Properties predicted by machine learning (not first-principles results):

Within ML-HSE06 with spin–orbit coupling, Hg0.125Zn0.6875Cd0.1875S/Hg0.125Cd0.75Mg0.125S grown on In0.125Ga0.875As(110) (remark: this method failed a lab check) is found to have a valence band offset Ev(Hg0.125Zn0.6875Cd0.1875S) − Ev(Hg0.125Cd0.75Mg0.125S) of 0.1 eV.